Machine-learning estimates, not calculations

{"compound": "Cu (111)/Bi2O3 (010) stack", "method": "estimated r²SCAN+rVV10", "remark": "this method failed a lab check: work of separation", "work of separation [J/m²]": 0.7}
{"compound": "Bi (0001)/Ir (111) stack", "method": "estimated r²SCAN+rVV10", "work of separation [J/m²]": 1.7}
{"compound": "Fd-3m ZnAl2O4(111) on P63/mmc WSe2(0001)", "method": "estimated r²SCAN+rVV10", "work of separation [J/m²]": 0.9}
{"compound": "P-6m2 WC(10-10) on P-31m Ta2N(0001)", "method": "estimated r²SCAN+rVV10", "work of separation [J/m²]": 6.4}
{"compound": "P-31m Ta2N(0001) on P63/mmc Ti2GaC(0001)", "method": "estimated r²SCAN+rVV10", "work of separation [J/m²]": 6.3}
{"compound": "TaSb2 (10-1)/LaZn (100) stack", "method": "estimated r²SCAN+rVV10", "work of separation [J/m²]": 2.4}
{"compound": "Co2MnSi (111)/BiI3 (0001) stack", "method": "estimated r²SCAN+rVV10", "remark": "this method failed a lab check: work of separation", "work of separation [J/m²]": 1.1}
{"compound": "NdZn (110)/cubic C (100) stack", "method": "estimated r²SCAN+rVV10", "remark": "this method failed a lab check: work of separation", "work of separation [J/m²]": 3.4}
{"compound": "WB (112)/Al (111) stack", "method": "estimated r²SCAN+rVV10", "work of separation [J/m²]": 3}
{"compound": "LaZn (100)/Cu2MgSiS4 (010) stack", "method": "estimated r²SCAN+rVV10", "remark": "this method failed a lab check: work of separation", "work of separation [J/m²]": 1.5}
{"compound": "AuSn4 (010)/RuAl (100) stack", "method": "estimated r²SCAN+rVV10", "work of separation [J/m²]": 4.1}
{"compound": "Co2MnGa (100)/CaZrO3 (010) stack", "method": "estimated r²SCAN+rVV10", "remark": "this method failed a lab check: work of separation", "work of separation [J/m²]": 2}
{"compound": "YOF (0001)/Os (0001) interface", "method": "estimated r²SCAN+rVV10", "remark": "this method failed a lab check: a work of adhesion's change between two substrates", "work of separation [J/m²]": 0.7}
{"compound": "Ca (100)/YCuS2 (100) stack", "method": "estimated r²SCAN+rVV10", "remark": "this method failed a lab check: work of separation", "work of separation [J/m²]": 1.2}
{"compound": "Na (100)/Nb (111) stack", "method": "estimated r²SCAN+rVV10", "work of separation [J/m²]": 1.3}
{"compound": "NdMg2 (111)/Hf2Ge (112) stack", "method": "estimated r²SCAN+rVV10", "work of separation [J/m²]": 2.6}